Estimates, from a fitted model

ML-estimated bulk modulus [GPa]:
B6 S1: 180
B1 Nb2 Sn1: 171
Cu2 Mn1 O6 Re1: 69
C1 Nb2 Sc1: 150
Br6 Rb2 Se1: 16.1
GeV2O7: 49.8
As1 H1 (Fm-3m): 13.5
O3N: 8.5
Pt2 Zr1: 199
Ti5Ga0.53Ge2.47: 130
Mo3 O8 (Cmcm): 49.9
Fe0.2046Ru0.8184Sb (P6_3/mmc): 138
Al1 Nb4 Ni1 Os1 Zr1: 187
GdPd3B0.3325Si0.0175: 146
HoZn0.95O0.05: 67
O14 P2 Se3: 33.9